Formula  Symmetry  Case  Theory  Remark  Result
I-42d CdGeAs₂(100)/P4₁2₁2 SiO₂(001)  -  -  ML-r²SCAN+rVV10 with HSE06 band edges  -  valence band discontinuity ΔEv (positive if higher in CdGeAs₂) 3.88 eV
triclinic Sr₄Mg₄Al₂HN₇  P1  (1-11) surface plane  ML-r²SCAN  -  valence band maximum below the vacuum level 2.89 eV
ZrRu3Zn2  P-6m2  -  ML-r²SCAN  -  predicted VBM–CBM gap 0.00 eV
amorphous Ti59Zr41 oxide  -  -  ML-r²SCAN with HSE06's shift  a learned potential made the glass; this method failed a lab check  predicted Tauc bandgap Eg 4.16 eV
Rb2LiGe3Sb  P213  -  ML-r²SCAN  -  predicted VBM–CBM gap 1.76 eV
rhombohedral CaBi₂Te₄  R-3m  -  ML-r²SCAN and r²SCAN+rVV10  -  static εr 35.7
Pb(111) on TaN(10−10) (tungsten carbide type)  -  -  ML-r²SCAN+rVV10  this method failed a lab check  interface separation energy 0.88 J/m²
orthorhombic Gd₂Ti₂S₇  Cmc2₁  (100) surface plane, from the bulk band edges  ML-HSE06  -  valence band maximum below the vacuum level 5.98 eV
cubic ZrTiV₄  F-43m  (311) surface plane  ML-r²SCAN  -  r²SCAN adsorption energy of F -2.98 eV
rhombohedral Ni₂SnO₄  R-3m  -  ML-HSE06  -  predicted VBM–CBM gap 2.79 eV
VSiS₃ bilayer  -  -  ML-r²SCAN+rVV10  this method failed a lab check  separation energy per unit area 0.277 J/m²
tetragonal ZrTiN₂  P4/mmm  (001) surface plane  ML-r²SCAN  -  DFT-r2SCAN H₂O adsorption energy -0.88 eV
Fm-3m Na2O(111) on Pnma Sb2S3(100)  -  -  ML-r²SCAN+rVV10 with HSE06 band edges  -  valence band discontinuity ΔEv (positive if higher in Na₂O) 0.47 eV
monoclinic Li₂MgZn₃HgSe₆  C2/c  (010) surface plane  ML-r²SCAN  -  valence band maximum below the vacuum level 5.97 eV
monolayer MoTe2 on TiS2  -  -  ML-r²SCAN+rVV10 with HSE06 band edges  this method failed a lab check  Schottky barrier Φn 1.42 eV
Y3Mg3PtCuAu  P-6  (11-20) surface  ML-r²SCAN+rVV10  -  E_surf 1.32 J/m²